crystal; space group; method; remark; maximum zone-center phonon frequency (no LO-TO splitting) [cm-1]
Cd4Te3S; Pmn2_1; ML-r2SCAN+rVV10; without LO-TO splitting; 263
RbNdSe2; R-3m; ML-r2SCAN+rVV10; without LO-TO splitting; 173
Au2InTe3; Cc; ML-r2SCAN+rVV10; without LO-TO splitting; 168
SrP3; C2/m; ML-r2SCAN; without LO-TO splitting; 455
Ge2Ru6S14F5; R-3m; ML-r2SCAN+rVV10; without LO-TO splitting; 517
LaZrO2N; I2_12_12_1; ML-r2SCAN; without LO-TO splitting; 769
Ca3Al7B2; R-3m; ML-r2SCAN; without LO-TO splitting; 562
MgSnSi2O7; C2; ML-r2SCAN; without LO-TO splitting; 1059
TlCa2IrO6; C2/m; ML-r2SCAN; without LO-TO splitting; 702
Li4MoO5; Cc; ML-r2SCAN+U+rVV10; without LO-TO splitting; 844
SrSmAl3O7; Cmm2; ML-r2SCAN; without LO-TO splitting; 925
Sc2CoCu2O6; P2_1/m; ML-r2SCAN+U; without LO-TO splitting; 663
AgW(SrO4)2; P-1; ML-r2SCAN; without LO-TO splitting; 950
RbNbO3; Fd-3m; ML-r2SCAN; without LO-TO splitting; 835
Y17NiZr6O36; P1; ML-r2SCAN; without LO-TO splitting; 662
PoP4O12; P-1; ML-r2SCAN+U; without LO-TO splitting; 1360